Surrogate-model predictions

## LaRh2 (100) (Fd-3m)/La2BiO2 (101) (I4/mmm) interface
ML-r2SCAN+rVV10 results
interface separation energy: 1.97 J m-2

## TiNb3O6 (10-11) (R-3)/TlInSe2 (110) (I4/mcm) interface
ML-r2SCAN+rVV10 results
interface separation energy: 0.99 J m-2

## Ti2InN (10-10) (P63/mmc)/PtIn2 (110) (Fm-3m) interface
ML-r2SCAN+rVV10 results
interface separation energy: 1.48 J m-2

## Rh (100) (Fm-3m)/AgIn5Se8 (001) (P-42m) interface
ML-r2SCAN+rVV10 results
remark: this method failed a lab check: work of separation
interface separation energy: 1.86 J m-2

## TiSi (001) (Pnma)/CaBr2 (010) (Pnnm) interface
ML-r2SCAN+rVV10 results
remark: this method failed a lab check: work of separation
interface separation energy: 0.69 J m-2

## CaWO4 (001) (scheelite structure) covered by Be (0001)
ML-r2SCAN+rVV10 results
remark: this method failed a lab check: a work of adhesion's change between two substrates
work of interfacial separation per unit area: 0.46 J m-2

## Cu (110) (Fm-3m)/PtGe2 (110) (Pnnm) interface
ML-r2SCAN+rVV10 results
interface separation energy: 2.51 J m-2

## Pr2O3 (0001) (P-3m1)/Bi2O2Te (101) (I4/mmm) interface
ML-r2SCAN+rVV10 results
interface separation energy: 0.69 J m-2

## LaInO3 (100) (orthorhombic perovskite structure) covered by Hf (0001)
ML-r2SCAN+rVV10 results
remark: this method failed a lab check: a work of adhesion's change between two substrates
work of interfacial separation per unit area: 3.87 J m-2

## ScAuSn (100) (F-43m)/CdZnTe2 (100) (P-4m2) [zincblende (110)] interface
ML-r2SCAN+rVV10 results
interface separation energy: 0.9 J m-2

## IrO2 (101) (P42/mnm)/LaGa2 (0001) (P6/mmm) interface
ML-r2SCAN+rVV10 results
interface separation energy: 4.17 J m-2

## Ti2O (10-10) (P-3m1)/BaSb2O6 (11-20) (P-31m) interface
ML-r2SCAN+rVV10 results
remark: this method failed a lab check: work of separation
interface separation energy: 4.72 J m-2